# Neural-network predictions for known or invented materials (not first-principles results)

In3TaTe4 (space group I-43m) by ML-r²SCAN+rVV10 -> E(VB) − E(VB−1) 0.036 eV
Ba₃Sr₂₁Ta₇SbO₄₄ (space group P1̄) by ML-r²SCAN -> E(VB) − E(VB−1) 0.005 eV
Zn₆H₁₂N₄O₆ (space group P2₁/c) by ML-r²SCAN+rVV10 -> E(VB) − E(VB−1) 0.002 eV
BH₈C₇SIN₃ (space group P1̄) by ML-r²SCAN+rVV10 -> E(VB) − E(VB−1) 0.257 eV
Al6IrO12 (space group P21/m) by ML-r²SCAN -> E(VB) − E(VB−1) 0.011 eV
LaTaN3 (space group P1) by ML-r²SCAN -> E(VB) − E(VB−1) 0.388 eV
Ag3SbSe4 (space group Pcca) by ML-r²SCAN+rVV10 -> E(VB) − E(VB−1) 0.006 eV
KAgBrF (space group P-6m2) by ML-r²SCAN+rVV10 -> E(VB) − E(VB−1) 0.005 eV
CsPrHgSe₃ (space group Cmcm) by ML-r²SCAN+rVV10 -> E(VB) − E(VB−1) 0.006 eV
Ag2In2GeSe6 (space group Cc) by ML-r²SCAN+rVV10 -> E(VB) − E(VB−1) 0.031 eV
HgGaAlTe4 (space group I-4) by ML-r²SCAN+rVV10 -> E(VB) − E(VB−1) 0.001 eV
RhAcSe₃ (space group Pnma) by ML-r²SCAN -> E(VB) − E(VB−1) 0.026 eV
LaNb(PO4)2(SO4) (space group Cc) by ML-r²SCAN -> E(VB) − E(VB−1) 0.115 eV
C₇H₉FeO₃ (space group P2₁/c) by ML-r²SCAN+rVV10 -> E(VB) − E(VB−1) 0.000 eV
RbLiBa2(BO3)2 (space group C2/m) by ML-r²SCAN -> E(VB) − E(VB−1) 0.032 eV
KTe₂IO₈ (space group C2/m) by ML-r²SCAN -> E(VB) − E(VB−1) 0.655 eV
KNaSb4As2O16 (space group I222) by ML-r²SCAN -> E(VB) − E(VB−1) 0.013 eV
YAg5S4 (space group Immm) by ML-r²SCAN -> E(VB) − E(VB−1) 0.115 eV
NaGeSbS4 (space group Pnma) by ML-r²SCAN+rVV10 -> E(VB) − E(VB−1) 0.001 eV
CaAgI₃ (space group C2/m) by ML-r²SCAN+rVV10 -> E(VB) − E(VB−1) 0.022 eV
CsPHO₃ (space group C2/m) by ML-r²SCAN -> E(VB) − E(VB−1) 0.010 eV
LaF₃ (lanthanum fluoride) (space group P3̄c1) by ML-r²SCAN -> E(VB) − E(VB−1) 0.023 eV
BaSr₂Ca₃F₁₂ (space group C2/c) by ML-r²SCAN -> E(VB) − E(VB−1) 0.004 eV
MgCdSn₄As₆P₄ (space group P2₁2₁2) by ML-r²SCAN+rVV10 -> E(VB) − E(VB−1) 0.006 eV
C₁₆H₆Cu₂N₁₆ (space group P2₁/c) by ML-r²SCAN+rVV10 -> E(VB) − E(VB−1) 0.001 eV
PbGe₂Te₃ (space group P3m1) by ML-r²SCAN+rVV10 -> E(VB) − E(VB−1) 0.430 eV
C₂₁H₁₅BrOS (space group P1̄) by ML-r²SCAN+rVV10 -> E(VB) − E(VB−1) 0.051 eV
K₅PaO₅ (space group C2/m) by ML-r²SCAN+rVV10 -> E(VB) − E(VB−1) 0.103 eV
YPaGe₂O₈ (space group I4̄m2) by ML-r²SCAN -> E(VB) − E(VB−1) 0.019 eV
AlBr (aluminum monobromide) (space group C2/m) by ML-r²SCAN+rVV10 -> E(VB) − E(VB−1) 1.606 eV
Hf₆MoWN₁₂ (space group Cmme) by ML-r²SCAN -> E(VB) − E(VB−1) 0.121 eV
CsYTe₂ (space group R32) by ML-r²SCAN+rVV10 -> E(VB) − E(VB−1) 0.000 eV